Approximate values: calculated results with some random noise added.

Density functional theory with approximate r2SCAN meta-GGA puts the binding energy (> 0 is attractive) for Ca_{Ga}⁻ + H_{i}⁺ ⇌ (Ca_{Ga}-H_{i})⁰ for Ca on Ga's site next to interstitial H in β-Ga2O3 (C2/m) at 0.75 eV.
Checked the approximate r2SCAN meta-GGA binding energy (> 0 is attractive) for Hf_{Al}⁻ + Zr_{Al}⁻ ⇌ (Hf_{Al}-Zr_{Al})²⁻ for the zirconium-hafnium pair (ZrAl–HfAl) in α-Al2O3 and got 2.11 eV.
For the hydrogen-gallium pair (H_{i}–Ga_{Sn}) in rutile SnO2 (P4_2/mnm, #136), we find the approximate HSE06 hybrid DFT binding energy (> 0 is attractive) for Ga_{Sn}⁰ + H_{i}⁺ ⇌ (Ga_{Sn}-H_{i})⁺ to be about 0.6 eV.
Based on approximate HSE06 hybrid DFT, the binding energy (> 0 is attractive) for Fermi level in the middle of the gap for the magnesium-gallium pair (MgGa–GaAs) in GaAs is estimated at 0.41 eV.
Approximate PBE0 | the tantalum-gallium pair (TaZr–GaZr) in m-ZrO2 | binding energy (> 0 is attractive) for Ga_{Zr}⁰ + Ta_{Zr}⁺ ⇌ (Ga_{Zr}-Ta_{Zr})⁺ | about -0.12 eV
At the approximate HSE06 hybrid DFT level, the binding energy (> 0 is attractive) for Mg_{Sc}⁻ + Vac_{Sc}⁺ ⇌ (Mg_{Sc}-Vac_{Sc})⁰ for the vacancy-magnesium pair (VSc–MgSc) in bixbyite Sc2O3 (remark: the host may rearrange around v_Sc(+1)) is 0.83 eV.
